These calculated values have been blurred a little, so none is exact.

For the (1+/1-) transition level above the valence band of the point defect O_N in c-boron nitride, approximate PBE0 yields 6.1 eV.
Modelling C on N's site next to C on Si's site in beta-Si3N4 (P63/m) with approximate PBE0, one finds that the (0/1-) acceptor level above the valence band is 2.96 eV.
For a system consisting of the P_Ge-P_Si associate in zinc-blende Si0.5Ge0.5 (F-43m, alloy in an ordered configuration) (remark: P_Ge–P_Si(+2) can rearrange into a lower defect; P_Ge–P_Si can rearrange into a lower defect), the approximate r²SCAN (2+/1+) double donor level above the valence band is about 0.46 eV.
The value we adopt for the approximate HSE (0/1-) acceptor level above the valence band of the C_N-Mn_Ga associate in gallium mononitride (GaN) is 1.6 eV.
The approximate r²SCAN value of the (0/1-) acceptor level above the valence band for N on As's site next to interstitial H in zinc-blende GaAs (F-43m) (remark: the host may rearrange around N_As–H_i(-1)) is about 1.12 eV.
Note on the Li_Ga-Li_Ga associate in beta-gallium sesquioxide: (0/1-) acceptor level above the valence band with approximate HSE is 1.51 eV.
